Surrogate-model predictions

Calculations on the Sr<sub>2</sub>Nb<sub>5</sub>O<sub>9</sub> (001) [P4/mmm]/SrS (100) [Fm-3m] interface with ML-r2SCAN+rVV10 (remark: this method failed a lab check: work of separation) yield a work per unit area to separate the interface into two free surfaces of 1.79 J/m^2. With ML-r2SCAN+rVV10, we obtain for Sr(111) on TaN-ended TaN(0001) (ε-TaN structure) (remark: this method has passed no lab check, and failed one on pairs that react) a reversible work per unit area to separate the interface into two free surfaces of 2.84 J/m^2. With ML-r2SCAN+rVV10, we obtain for the Cd (0001) [P6<sub>3</sub>/mmc]/Bi<sub>2</sub>Ru<sub>2</sub>O<sub>7</sub> (111) [Fd-3m] interface a work per unit area to separate the interface into two free surfaces of 1.03 J/m^2. Calculations on a Rh (001) coating on Ru-ended caesium chloride-structured RuSi (111) with ML-r2SCAN+rVV10 (remark: this method has passed no lab check, and failed one on pairs that react) yield a reversible work per unit area to separate the interface into two free surfaces of 4.11 J/m^2. With ML-r2SCAN+rVV10, we obtain for the Ba<sub>2</sub>Nb<sub>5</sub>O<sub>9</sub> (001) [P4/mmm]/CdSnP<sub>2</sub> (100) [I-42d] interface (remark: this method failed a lab check: work of separation) a work per unit area to separate the interface into two free surfaces of 0.87 J/m^2. With ML-r2SCAN+rVV10, we obtain for the Cu<sub>3</sub>Au (100) [Pm-3m]/Nb<sub>3</sub>Si (100) [P4<sub>2</sub>/n] interface a work per unit area to separate the interface into two free surfaces of 3.83 J/m^2. Calculations on I4/m Nb5Se4(110) on P21/c XeF3(10-1) with ML-r2SCAN+rVV10 (remark: this method failed a lab check: work of separation) yield a work per unit area to separate the interface into two free surfaces of 2.99 J/m^2. With ML-r2SCAN+rVV10, we obtain for the SnF<sub>4</sub> (001) [I4/mmm]/SrF<sub>2</sub> (111) [Fm-3m] interface a work per unit area to separate the interface into two free surfaces of 0.19 J/m^2.